# Output of a DFT surrogate for possibly hypothetical materials (not first-principles results)

Calculations on Ca2 O7 V2 (Ima2, no. 46) with ML-r2SCAN yield an elastic shear modulus of 60 GPa.
Calculations on the dilute limit of Ti doping in Sn (Fd-3m, no. 227) with ML-r2SCAN yield a solution energy relative to the elemental solute of 1.6 eV.